trigonal SiO₂(101̄0) on a cubic ZnS(100) substrate / ML-r2SCAN+rVV10 (remark: this method failed a lab check) / work of separation 2.0 J/m²
a-Si-Ta-O-N (cation ratio Si:Ta = 66:34, N/(N+O) = 0.06) / ML-DFT-r2SCAN (remark: a learned potential made the glass) / estimated gap with tail states 3.3 eV
amorphous Hf9In70S21 / ML-r2SCAN+rVV10 (remark: a learned potential made the glass) / density 6.6 g/cm³
amorphous La56Si28Al16 oxide / ML-DFT-r2SCAN (remark: a learned potential made the glass) / formation energy -3.4 eV/atom
Ir₂PdSr₅ (I4/mcm, No. 140) / ML-DFT-r2SCAN / energy of formation -0.3 eV/atom
a-Zr₀.₇Si₀.₃O₁.₇₁N₀.₁₉/ML MoTe₂ stack / ML-r2SCAN with hybrid band edges (remark: a learned potential made the glass; this method failed a lab check) / electron barrier 1.3 eV
La₂SiO₅(1̄01) covered by Al(001) / ML-r2SCAN+rVV10 (remark: this method failed a lab check) / work of separation 1.0 J/m²
Sr2CaGaAs3 (Cmce), (201) surface, from the bulk band edges / ML-DFT-HSE06 / ionization energy 3.6 eV
MnH₄CN₄ (P6/mmm, No. 191), N antisite on the C site (N_C) / ML-r2SCAN with HSE06 band edges (remark: further charges may be stable) / transition level above valence band (0/-1) 1.8 eV
RhCu₃Ti₄ (R3̄m, No. 166), (0001) surface / ML-DFT-r2SCAN / work function 3.6 eV
CoGaRbCsGe₂ (Cmmm, No. 65), (100) surface / ML-DFT-r2SCAN / surface energy 0.2 J/m2
Rh₁₂Ir₁₉ (C2, No. 5) / ML-r2SCAN, quasi-harmonic to first order / mean linear thermal expansion at 300 K by r2SCAN 7 10⁻⁶/K
a-Ga–Ge–S (17 at.% Ga, 14 at.% Ge and 69 at.% S) / ML-r2SCAN+D3 (remark: a learned potential made the glass) / estimated gap without tail states 2.0 eV
hexagonal MoTe₂(0001)/SnO₂(101) interface / ML-r2SCAN+rVV10 with HSE06 band edges / valence offset (film less substrate) 2.6 eV
V(110) on Al2SiO5(101) (andalusite structure) / ML-r2SCAN+rVV10 with HSE06 band edges / electron barrier 2.4 eV
Rb₄P₂O₅ (Pnna, No. 52) / ML-DFT-HSE06 / estimated band gap 4.0 eV
CuLi₂S₂I (C2/m, No. 12) / ML-DFT-r2SCAN / mean electron mass 0.7 m_e
Tl₂K₄H₃F₉ (Ama2, No. 40) / ML-DFT-r2SCAN (remark: without LO-TO splitting) / top optical phonon 2632 cm-1
Sn₃PtLa₃ (C2/m, No. 12) / ML-DFT-r2SCAN / plasma frequency 1.8 eV
W₂ULi₂O₁₀ (R3, No. 146) / ML-DFT-HSE06 / estimated band gap 3.9 eV
CsInTe2 (I-4m2) / ML-DFT-r2SCAN / hole mass 0.8 m_e
PbCs₄Cl₆ (R3̄c, No. 167) / ML-r2SCAN+rVV10 / hole mass 9 m_e
PtPd₂LiSe₄ (P4₂/m, No. 84), neutral missing Se atom (V_Se), Se-rich / ML-DFT-r2SCAN / defect formation energy 2.6 eV
Ga₂InMgBa (I4̄m2, No. 119) / ML-DFT-r2SCAN / shear modulus 35 GPa
ML SnS/In(001) interface / ML-r2SCAN+rVV10 / unrelaxed work of separation 0.5 J/m²
β-Al₀.₇₅In₀.₂₅GaO₃/β-Al₁.₅In₀.₂₅Ga₀.₂₅O₃ heterojunction, pseudomorphic on β-Al₀.₂₅In₀.₂₅Ga₁.₅O₃(010) / an ML model of a dielectric-dependent hybrid + SOC (remark: this method failed a lab check) / hole barrier from the first layer into the second 0.2 eV
SrOF (R3̄m, No. 166) / ML-r2SCAN, quasi-harmonic to first order / mean linear thermal expansion at 300 K by r2SCAN 17 10⁻⁶/K
MnI₂O₆ (C2, No. 5) / ML-DFT-r2SCAN / electronic permittivity 4.2
Tl₃ScY₂Te₆ (Pca2₁, No. 29) / ML-DFT-HSE06 / estimated band gap 1.0 eV
β-In₀.₅Ga₁.₅O₃/β-Al₀.₅In₀.₂₅Ga₁.₂₅O₃ heterojunction, pseudomorphic on β-Al₁.₂₅In₀.₅Ga₀.₂₅O₃(2̄01) / an ML model of a dielectric-dependent hybrid + SOC (remark: this method failed a lab check) / hole barrier from the first layer into the second 0.2 eV
Ga₂MgS₄ (P4/nnc, No. 126), S vacancy diffusion, ion charge: -2, path: the easiest / ML-r2SCAN on a learned potential's paths / migration barrier 1.0 eV
Mg₄NaP₃ (R3̄m, No. 166) / ML-DFT-r2SCAN / electronic permittivity 6.6